Estimates, from a fitted model

# ML-estimated ionization energy [eV]; ML-estimated compression modulus [GPa]
S0.6Se0.4 | 6.1 10.7
Cs₃As₂Br₉ (cesium arsenic bromide) | 6.1 12.9
InP₀.₉₇Sb₀.₀₃ | 5.7 68
MgBaSeF | 4.4 49.8
ZrSe₀.₅O₁.₅ | 6.7 158
Sb₀.₀₅As₀.₉₅S | 6.0 12.3
CoTe₁.₆Mo₀.₄O₅ | 6.5 51
In₂Ge₉N₁₄ | 6.7 164
CH6NSiI3 | 5.7 10.0
CaP (calcium monophosphide) | 3.3 58
YH₅N₂GeO₃ | 6.5 45.4
Li4In2H4O9I4 | 6.8 27.1
Sn₃As₄ | 5.1 48.1
Ge0.1Ti0.9O2 | 8.0 197
Cu₁.₈Cs₀.₂SnS₃ | 5.2 57
BaMnOF | 3.6 70